Estimates for ideal, clean interfaces

With ML-r2SCAN+rVV10, we obtain for zinc-blende BN(100) deposited on Zr₃GeO₈(001) an interfacial work of separation of 4.5 J m-2. With ML-r2SCAN+rVV10, we obtain for Fm-3m LaH2(111) on P4/n SrBr2(100) (remark: this method failed a lab check: work of separation) an interfacial work of separation of 0.7 J m-2.